Approximate values: calculated results with some random noise added.

What does approximate DFT (r2SCAN) give for the (+2/0) defect level above the top of the valence band of a pair made of a Si substitutional on Ge and an O-site vacancy in hexagonal germanium(IV) oxide (remark: Si_Ge–v_O(+2) may not be converged)? about 1.92 eV.
The approximate dielectric-dependent hybrid+SOC conduction band discontinuity ΔEc (positive if higher in β-Al1.25Ga0.75O3) for β-Al0.75In0.25GaO3/β-Al1.25Ga0.75O3 on β-Al0.75In0.25GaO3(010) is about 0.6 eV.
In this work, the ideal work of separation with unrelaxed surfaces for a W3La/a-HfO2 gate stack (remark: a learned potential made the glass) at the approximate DFT (r2SCAN) level is 2.95 J m⁻².
We report the approximate hybrid DFT (HSE06) pair binding energy (neutral defects, positive means attraction) for a pair made of a Sb-site vacancy and the H interstitial in zinc-blende gallium(III) antimonide (F-43m) (remark: v_Sb–H_i can rearrange into a lower defect; v_Sb can rearrange into a lower defect) as about 2.00 eV.
The approximate HSE06+SOC valence band discontinuity ΔEv (positive if higher in InSb) for the InSb/In0.875Al0.125As0.25Sb0.75 interface (substrate: InSb(001)) (remark: a layer has next to no gap) is 0.24 eV.
This section concerns migration of the Nb_Cu–V_Cu pair in fcc copper, whose energy at the top of the highest solute-atom jump in approximate DFT (r2SCAN) is about 0.7 eV.
If approximate r2SCAN+rVV10 with HSE06 band edges is used for P63/mmc BN(0001) on P42/nmc HfO2(001), the resulting conduction band discontinuity ΔEc (positive if higher in BN) is about 1.77 eV.
Density functional theory with approximate r2SCAN+rVV10 with HSE06 band edges puts the barrier height ΦBp for cubic TaC(100)/cubic GaSb(100) (remark: this method failed a lab check: a barrier's change between two metals on one substrate) at about 0.5 eV.
The predicted energy at the top of the highest solute-atom jump for migration of the Sn_Ga–V_Ga pair in wurtzite gallium mononitride (2- charge state), using approximate DFT (r2SCAN), is about 1.52 eV.
In this work, the work of separation (WoS) for orthorhombic Y4C5(110) covered by TaN(11-20) [P-6m2] at the approximate r2SCAN+rVV10 level is 2.79 J m⁻².
When Be replacing Al, Ga or In at the interface of In0.5Al0.5P grown on (001) In0.5Ga0.5P (0.78×10¹⁴ per cm²) is treated with approximate DFT (r2SCAN), the E_seg (relative to bulk In0.5Al0.5P) is -0.17 eV.
Result for Re dissolved in Pd at 450 K, approximate DFT (r2SCAN) level, lowest site segregation energy ΔE_seg: -0.73 eV.
Approximate DFT (r2SCAN) puts the ΔE relative to the closest pair (lowest found, q = -1, d = 3.85 Å) for an In-vacancy complex in elemental silicon-I at 1.2 eV.
For P incorporated on the As sublattice at the In0.5Al0.5As-on-In0.5Ga0.5As(001) interface (0.72×10¹⁴ per cm²), the approximate DFT (r2SCAN) E_seg (relative to bulk In0.5Al0.5As) is 0.05 eV.
Question: For O incorporated on As or P sites at the In0.5Al0.5As/InP(001) heterojunction interface (1.43×10¹⁴ per cm²), what is the E_seg (relative to bulk In0.5Al0.5As) in approximate DFT (r2SCAN)? Answer: 0.4 eV.
